Estimates, from a fitted model

# ML-estimated elastic modulus E [gigapascals]; ML-estimated thermal conductivity [W/(cm K)]; ML-estimated atomic volume [Å³]
Pd3.6Mn2.4: 163, 0.452, 14.92
CsBrO2: 20.2, 0.0103, 23.8
MnZnPd: 118, 0.329, 14.80
Cr0.4Ti0.6: 138, 0.183, 15.11
H16S3N7O: 17.3, 0.0167, 9.35
HfRuSb: 152, 0.104, 19.66
Zr0.45Nb0.55C: 471, 0.337, 11.78
Ta0.57Zr0.43C: 500, 0.367, 11.64
Ga0.4Au0.6: 78, 0.346, 17.13
HgCu: 54, 0.84, 16.15
PdCoSb: 124, 0.176, 15.76
Ti0.6V0.4C: 475, 0.273, 9.88
Fe5Sn (C2/m, no. 12): 162, 0.208, 13.11
CuIn0.8Zn0.2Se2: 60, 0.0296, 23.7
La2Ho6Ta2O17: 208, 0.0121, 13.73
NaSmEuH2S2: 71, 0.0234, 19.06
Hf0.92Sr0.08N0.967: 390, 0.325, 12.06
LiTmGe: 121, 0.0287, 19.41
Co0.7Fe0.3Sn: 170, 0.0414, 16.81
GdFe3.96Al7.92Pb0.08: 192, 0.141, 15.01
Ba3CaTi4O12 (Im-3, no. 204): 208, 0.0273, 12.46
GeHf3O: 218, 0.097, 16.34
(NH4)2SbCl6: 14.2, 0.0087, 15.52
Mn0.15Pt0.85 (Fm-3m, no. 225): 217, 0.330, 14.99
Ti0.55W0.45C: 519, 0.324, 10.18
Sr3Ge2O7: 109, 0.0271, 15.41
Mg3Tb6H16O20: 111, 0.0217, 8.99
Mo3Si2: 334, 0.169, 14.15
Mn2Ir (Pnma, no. 62): 251, 0.202, 13.48
SnZn3N: 72, 0.118, 15.75
Sc6Cd3Co4C8: 186, 0.097, 12.77
Cs2Hg3S3O10 (Pnma, no. 62): 31.6, 0.0096, 18.46